Machine-learning estimates, not calculations

Q: What does ML-estimated hybrid DFT (HSE06) give for the As–Mg complex (As(Si)–Mg(C)) in 4H-SiC in P6₃mc, no. 186?
A: The association energy ((As(Si)–Mg(C))⁺² from As(Si)⁺¹ + Mg(C)⁺¹, positive = bound) is 0.51 eV.

Q: What does surrogate hybrid DFT (HSE06) give for the Sn–Be complex (Sn(Zr)–Beᵢ) in baddeleyite (ZrO₂) (remark: shallow levels aren't counted)?
A: The charge-state transition level (0/+2) referenced to the VBM is 3.54 eV.

Q: What does surrogate hybrid DFT (HSE06) give for the F–Sb complex (F(As)–Sb(Ga)) in zinc-blende GaAs?
A: The association energy ((F(As)–Sb(Ga))⁺² from F(As)⁰ + Sb(Ga)⁺², positive = bound) is 1.04 eV.

Q: What does ML-hybrid DFT (HSE06) give for Al on Ca's site next to Hf on Ca's site in CaF2 in Fm-3m (remark: shallow levels aren't counted)?
A: The charge-state transition level (+1/+2) referenced to the VBM is 7.36 eV.

Task: estimate the estimated hybrid DFT (HSE06) result for the C–Cu complex (C(Al)–Cuᵢ) in corundum (Al₂O₃).
Answer: association energy ((C(Al)–Cuᵢ)⁻² from C(Al)⁻³ + Cuᵢ⁺¹, positive = bound) 4.01 eV

Task: estimate the surrogate hybrid DFT (HSE06) result for the Ta–Te complex (Ta(Hf)–Te(O)) in monoclinic HfO₂ in P2₁/c, no. 14.
Answer: association energy ((Ta(Hf)–Te(O))⁺³ from Ta(Hf)⁺¹ + Te(O)⁺², positive = bound) -0.13 eV

Q: What does ML-estimated hybrid DFT (HSE06) give for the Cu–Si complex (Cuᵢ–Siᵢ) in diamond cubic Si in Fd-3m, no. 227 (remark: shallow levels aren't counted)?
A: The charge-state transition level (0/+1) referenced to the VBM is 0.46 eV.

Task: estimate the ML-hybrid DFT (HSE06) result for the Ba–Ga complex (Ba(Zr)–Ga(Hf)) in monoclinic Hf1 O4 Zr1 in Pc, no. 7 (ordered alloy) (remark: shallow levels aren't counted).
Answer: charge-state transition level (−1/0) referenced to the VBM 0.93 eV